Predictions of a model fitted to DFT for known or invented materials (not first-principles results):

With ML-r2SCAN on a learned potential's paths, we obtain for oxygen vacancy hopping in HfMoO$_5$ (P4/nmm) (ion charge: 2, path: the easiest) a migration barrier of 0.7 eV. With ML-r2SCAN on a learned potential's paths, we obtain for interstitial copper diffusion in SrCu$_2$O$_2$ (I4$_1$/amd) (ion charge: 1, path: the easiest) a migration barrier of 0.0 eV. With ML-r2SCAN on a learned potential's paths, we obtain for silver vacancy hopping in Ag$_3$PS$_4$ (silver tetrathiophosphate) (P$\bar{4}$3n) (ion charge: 3, path: the easiest) a migration barrier of 0.2 eV. Calculations on interstitial hafnium diffusion in CaHf$_5$PCN$_4$ (P$\bar{3}$m1) (path: the easiest) with ML-r2SCAN on a learned potential's paths yield a migration barrier of 1.6 eV.